| formula | symmetry | system | functional | remark | result |
|---|---|---|---|---|---|
| R-3c RhF3(01-12) on P-3m1 CaMg2Sb2(10-11) | - | - | ML-r²SCAN+rVV10 with HSE06 band edges | - | valence band step from CaMg$_2$Sb$_2$ to RhF$_3$ -1.87 eV |
| hexagonal WB$_2$(0001) on top of tetragonal Ba$_2$OTe(001) | - | - | ML-r²SCAN+rVV10 | this method failed a lab check | work of separation per unit area 1.06 J m-2 |
| GdSrSiN$_3$ | Cmce, No. 64 | neutral N monovacancy (VN), N-rich chemical potentials | ML-r²SCAN | - | defect formation energy 4.03 eV |
| intermetallic MgZr$_4$In | Cmmm, No. 65 | - | ML-r²SCAN | - | elastic shear modulus 38.2 GPa |
| cubic PbS(100)/tetragonal HfO$_2$(100) stack | - | - | ML-r²SCAN+rVV10 with HSE06 band edges | - | valence band step from HfO$_2$ to PbS 2.95 eV |
| α-In$_2$Se$_3$ monolayer (tetrahedral In down)/MoSi$_2$(110) interface | - | - | ML-r²SCAN+rVV10 | - | ideal work of separation (unrelaxed) 1.41 J m-2 |
| MgCdTe$_2$ (magnesium cadmium telluride) | R3m, No. 160 | - | ML-r²SCAN | - | elastic shear modulus 13.8 GPa |
| AgCuAl$_2$O$_4$ (silver copper aluminum oxide) | P-6m2, No. 187 | Al on the Cu site (AlCu), in the growth regime where the defect forms most readily | ML-r²SCAN with HSE06 band edges | further charges may be stable | energy of defect formation with the Fermi level at the gap centre 5.53 eV |
| Ta$_3$NbS$_6$ (tantalum niobium sulfide) | P6$_3$22, No. 182 | - | ML-HSE06+D3 | - | estimated band-gap energy 0.33 eV |
| Pm-3n V3Ge(111) on F-43m GaSb(110) | - | - | ML-r²SCAN+rVV10 | this method failed a lab check | work of separation per unit area 2.64 J m-2 |
| In$_2$MoO$_6$ (indium molybdenum oxide) | Pca2$_1$, No. 29 | neutral Mo monovacancy (VMo), Mo-rich chemical potentials | ML-r²SCAN | - | defect formation energy 13.33 eV |
| RbDy$_2$CuSe$_4$ (rubidium dysprosium copper selenide) | Cmcm, No. 63 | (100)-oriented surface, from the bulk band edges | ML-r²SCAN+rVV10 | 4f levels left out | E$_{vac}$ − E$_{VBM}$ 4.39 eV |
| La$_5$YGe$_4$ (lanthanum yttrium germanide) | P4/mbm, No. 127 | - | ML-r²SCAN | - | elastic shear modulus 32.4 GPa |
| Pb$_2$PtMoBa$_2$O$_8$ | P-1, No. 2 | - | ML-r²SCAN | - | electronic contribution to the dielectric constant from r2SCAN 5.20 |
| Ag$_2$TiCl$_4$ (silver titanium chloride) | Pbam, No. 55 | (110)-oriented surface, from the bulk band edges | ML-r²SCAN+U | - | E$_{vac}$ − E$_{VBM}$ 5.39 eV |
| YNiSi | Pnma | - | ML-r²SCAN | without LO-TO splitting | highest Γ-point phonon frequency 332 cm^-1 |
| amorphous Al80Si11Ca9 oxide | - | - | ML-r²SCAN+rVV10 | a learned potential made the glass | density 3.02 g cm⁻³ |
| NaRb$_2$At$_3$ | P-3m1, No. 164 | - | ML-HSE06 | - | estimated band-gap energy 3.61 eV |
| CsTl$_3$Cd$_6$Te$_8$ (cesium thallium cadmium telluride) | P-3m1, No. 164 | (10-10)-oriented surface | ML-r²SCAN+rVV10 | - | specific surface energy 0.36 J m-2 |
| intermetallic Nb$_6$VFe(110) | I4/mmm, No. 139 | - | ML-r²SCAN | - | E$_{vac}$ − E$_F$ 4.40 eV |
| I4/mmm TiAl3(101) on R-3m CuCrO2(1-102) | - | - | ML-r²SCAN+rVV10 | this method failed a lab check | work of separation per unit area 2.27 J m-2 |
| CsPb$_2$MnBr$_8$ (cesium lead manganese bromide) | I4/mmm, No. 139 | - | ML-r²SCAN+U+rVV10 | - | formation energy from the elements -1.16 eV per atom |
| intermetallic MnRh$_{14}$Ir | P4/mmm, No. 123 | - | ML-r²SCAN | - | ω$_p$ 5.48 eV |
| BaVNbTe4 | Pbcm | temperature: 300 | ML-r²SCAN | - | lattice contribution to the thermal conductivity at 300 K (directional average, single isotope per element, r2SCAN + BTE) 1.47 W m-1 K-1 |
| crystalline Mo$_3$LuC$_4$ deposited on a-ZrO$_2$ | - | - | ML-r²SCAN | a learned potential made the glass; this method failed a lab check | effective work function (EWF) 3.91 eV |
| crystalline Sr$_3$IrN$_4$ deposited on a-HfO$_2$ | - | - | ML-r²SCAN | a learned potential made the glass | work of separation W$_{sep}$ without relaxation 2.34 J m-2 |
| cubic BeSe(110) on top of orthorhombic CsS(101) | - | - | ML-r²SCAN+rVV10 | this method failed a lab check | work of separation per unit area 0.22 J m-2 |
| TiAlYBaO$_6$ | Pc, No. 7 | Ti diffusion via vacancies, ion charge: 3, path: the easiest | ML-HSE06 on a learned potential's paths | - | migration barrier 2.97 eV |
| Ra$_4$PtO$_6$ (radium platinum oxide) | Pmmn, No. 59 | Ra diffusion via vacancies, ion charge: 2, path: the easiest | ML-HSE06 on a learned potential's paths | - | migration barrier 1.11 eV |
| GeNb2O5S | Cc | O vacancy, in the growth that favours it most | ML-r²SCAN with HSE06 band edges | further charges may be stable | energy of defect formation with the Fermi level at the gap centre 1.63 eV |
| Ta$_5$Ge$_3$W$_{10}$ | Pmm2, No. 25 | - | ML-r²SCAN | - | estimated band-gap energy 0.00 eV |
| intermetallic La$_3$CuZn$_3$ | Imm2, No. 44 | - | ML-r²SCAN | - | ω$_p$ 2.85 eV |